Estimated by a model fitted to DFT

compound & symmetry & case & functional & remark & result \\
\hline
wurtzite gallium nitride & - & substitutional Nb on the Ga site complexed with H in an interstitial position & ML-estimated HSE06 & shallow levels aren't counted & charge-state transition level (3+/1+) referenced to the VBM 1.54 eV \\
monoclinic HfO2 & P21/c & interstitial Cu next to interstitial F & ML-predicted HSE06 & shallow levels aren't counted & charge-state transition level (0/2−) referenced to the VBM 5.06 eV \\